## Ba₃GaSb [No. 62]
ML-r2SCAN+rVV10 results
net magnetization: 0.001 μ_B/atom